Estimates for ideal, clean interfaces

ML-r2SCAN+rVV10 predicts that P4/mmm Sr2Nb5O9(001) on P-4m2 AlInP2(100) [zincblende (110)] (remark: this method failed a lab check: work of separation) has a separation work of 0.96 J/m2.
ML-r2SCAN+rVV10 gives the P4/mbm Nb3B2(110)/Pbcn V2C(010) interface a separation work of 4.76 J/m2.
ML-r2SCAN+rVV10 gives the Fd-3m YPt2(111)/P4/nmm CaHBr(001) interface (remark: this method failed a lab check: work of separation) a separation work of 0.51 J/m2.
ML-r2SCAN+rVV10 gives Fm-3m YSb(100) on P213 OsSi(100) (remark: this method failed a lab check: work of separation) a separation work of 2.28 J/m2.